Machine-learning estimates, not calculations

[estimated HSE06] beta-trisilicon tetranitride, La_Si–V_N complex (remark: shallow levels aren't counted): transition level above valence band (0/-1) = 3.46 eV
[estimated HSE06] alpha-aluminum(III) oxide (R3̄c), Ga_Al–W_Al complex (remark: shallow levels aren't counted): transition level above valence band (-3/-4) = 8.08 eV
[estimated HSE06] monoclinic hafnium(IV) oxide, Cd_Hf–Coᵢ complex (remark: shallow levels aren't counted): transition level above valence band (0/-1) = 3.4 eV
[ML-estimated HSE06] hexagonal La2O3 (P-3m1), interstitial C next to interstitial Co (remark: shallow levels aren't counted): transition level above valence band (-2/-3) = 4.91 eV
[ML-predicted HSE06] AlAs (aluminium arsenide), Ag_Al–Oᵢ complex (remark: shallow levels aren't counted): transition level above valence band (0/-1) = 0.63 eV
[estimated HSE06] α-quartz germanium(IV) oxide, Sb_Ge–Feᵢ complex (remark: shallow levels aren't counted): transition level above valence band (0/-1) = 5.26 eV
[surrogate HSE06] diamond-cubic Ge (Fd-3m), Al on Ge's site next to In on Ge's site (remark: shallow levels aren't counted): transition level above valence band (0/-1) = 0.15 eV
[ML-estimated HSE06] monoclinic ZrO2 (P21/c), Be on Zr's site next to interstitial Ni (remark: shallow levels aren't counted): transition level above valence band (0/-1) = 2.79 eV